Predictions of a model fitted to DFT.

Calculations on LaSi deposited on β-Ga2O3 (-201) with ML-r²SCAN yield a specific interfacial energy of -4.31 J/m².
With ML-r²SCAN, we obtain for MnSc2Ti2O12 in Pbcn an E_form of -2.59 eV/atom.